{"compound": "YSc2W5N9", "space_group": "P4mm", "method": "ML-GGA-PBEsol", "shear modulus G [GPa]": 173}
{"compound": "Ti (titanium)", "space_group": "P6₃/mmc", "system": "dilute As dopant", "method": "ML-r²SCAN", "dissolution energy from the elemental solute [eV]": -1.7}